# Estimates from a network trained on simulations for known or invented materials

## GeS(100) covered by Co₂MnSi(110)
ML-r²SCAN+rVV10 results
remark: this method failed a lab check
work of separation W_sep: 1.42 J/m2

## HgZnAsBr [Pmma]
ML-r²SCAN and r²SCAN+rVV10 results
high-frequency dielectric constant ε∞: 6.24

## Ta3Mn on amorphous Al2O3 with 7 O/nm² between them
ML-r2SCAN results
remark: a learned potential made the glass
unrelaxed W_sep: 2.13 J/m2

## La₂Al₄Si₉PtW₆ [P2₁/m]
ML-r2SCAN results
ħω_p: 1.91 eV

## a-Al₀.₄₃La₀.₂₈Hf₀.₂Zr₀.₀₉O₁.₆₄₅
ML-r²SCAN+rVV10 results
remark: a learned potential made the glass
E-modulus: 115 GPa

## Ca₄Al₂Ga₃Ag₄Ge₃ [Cm]
ML-r2SCAN results
formation enthalpy: -0.44 eV per atom

## Ni–Zr metallic glass (70 at.% Ni and 30 at.% Zr)
ML-r2SCAN results
remark: a learned potential made the glass; the modulus is about 15% above a fully relaxed glass's
E-modulus: 110 GPa

## amorphous LaYO₃–1L-MoS₂ interface
ML-r²SCAN with hybrid band edges results
remark: a learned potential made the glass; this method failed a lab check
conduction band offset (LaYO₃ relative to MoS₂): 3.67 eV

## Ni₂Sb₃Si [Fd-3m], neutral silicon vacancy defect (Vac_Si), μ_Si at the Si-rich limit
ML-r2SCAN results
formation energy E_f: 0.63 eV

## Fm-3m Cu(100) on I4/mmm Pa(110)
ML-r²SCAN+rVV10 results
remark: this method failed a lab check
work of separation W_sep: 3.27 J/m2

## Ti₄VCo₅ [P4/mmm], (1 1 2) facet
ML-r2SCAN results
surface energy per unit area: 2.56 J/m2

## amorphous Sr88H12 at 2.238 g/cm³
ML-r²SCAN+rVV10 results
remark: a learned potential made the glass
energy of formation ΔEf: -0.04 eV per atom

## PtGe₂(101) covered by Re(10-11)
ML-r²SCAN+rVV10 results
remark: this method failed a lab check
work of separation W_sep: 3.94 J/m2

## DyNiSb [F-43m]
ML-r²SCAN+rVV10 results
remark: without LO-TO splitting
highest-frequency Γ mode without LO–TO splitting: 179 1/cm

## a-Ti₀.₁₂C₀.₈₄O₀.₀₄ (mass density 2.307 g cm⁻³)
ML-r²SCAN+rVV10 results
remark: a learned potential made the glass
energy of formation ΔEf: 0.18 eV per atom

## a-In₀.₁₂Sb₀.₈₈
ML-r2SCAN results
remark: a learned potential made the glass
static dielectric constant: 35.1

## PdAl₄ [C2/c]
ML-r2SCAN results
ħω_p: 4.39 eV

## interface of InₓGa₁₋ₓAs (x = 0.75) with In₀.₁₂₅Al₀.₈₇₅As₀.₄₃₇₅Sb₀.₅₆₂₅, (001) orientation, at the in-plane lattice constant of ZnTe
ML-HSE06+SOC results
remark: this method failed a lab check
valence-band edge of In₀.₇₅Ga₀.₂₅As above that of In₀.₁₂₅Al₀.₈₇₅As₀.₄₃₇₅Sb₀.₅₆₂₅: -0.01 eV

## Rb₂AgCrF₆ [Fm-3m]
ML-r2SCAN results
formation enthalpy: -2.77 eV per atom

## SnSr₃Pd [I4mm]
ML-r²SCAN+rVV10 results
ħω_p: 1.47 eV

## interface of InₓGa₁₋ₓAs (x = 0.8125) with InAs, (110) orientation, at the in-plane lattice constant of Ge
ML-HSE06+SOC results
remark: this method failed a lab check
conduction-band edge of InAs above that of In₀.₈₁₂₅Ga₀.₁₈₇₅As: -0.09 eV

## Pb/diamond(110) Schottky contact
ML-r2SCAN results
γ_int: 4.38 J/m2

## two-layer Pd₃Sr₂Te₂
ML-r²SCAN+rVV10 results
remark: this method failed a lab check
ideal work of separation: 0.427 J/m2

## SrAgIn₂Sn [I4mm]
ML-r2SCAN results
ħω_p: 4.23 eV